ML-r2SCAN+rVV10 gives monoclinic TaMn2As6S12 (P21) a distance to the next valence band of its spin of 0.027 eV.
ML-r2SCAN+rVV10 gives tetragonal Hf5C3 (P4/mmm) a density of 12.7 g/cm³.